# Surrogate-model predictions for real and hypothetical materials (not simulated directly)

Formula & Symmetry & Functional & Remark & Result \\
\hline
nickel zinc antimonide (Ni9Zn2Sb) & P4/mmm, #123 & ML-HSE06 & - & estimated VBM–CBM gap 0.0 eV \\
Fe/BAs(001) Schottky contact & - & ML-r2SCAN & - & interface energy 3.4 J m⁻² \\
B8H40Si4O16P4 & P2_1/c, #14 & ML-r²SCAN+rVV10 & - & formation enthalpy -0.9 eV atom⁻¹ \\
P63/mmc Mg(0001) on R-3m NaLuS2(0001), fit 3 & - & ML-r²SCAN+rVV10 with HSE06 band edges & this method failed a lab check & φ_Bn 2.4 eV \\